1. CoSi/β-Ga2O3(001): ML-r2SCAN with HSE06 band edges (remark: this method failed a lab check) φBn 0.5 eV
2. ZrZn on InAlAs2(001): ML-r2SCAN with HSE06 band edges (remark: this method failed a lab check) φBn 0.5 eV